Estimated by a model fitted to DFT

tetragonal MnIr (112)/trigonal ZrTe2 (0001) by ML-r²SCAN+rVV10 → work per unit area to separate the interface into two free surfaces 1.38 J/m2
fluorite ThO2 (110)/cubic GaAs (100) by ML-r²SCAN+rVV10 → work per unit area to separate the interface into two free surfaces 1.2 J/m2